Calculated results with some random noise added

approximate HSE06 run on Hf0.5Zr0.5O2 in hafnia's polar orthorhombic form, with Hf and Zr in alternate (001) planes, F on the O site next to Sc replacing a Hf atom finished: location of ε(0/-1) above the valence band edge = 4.68 eV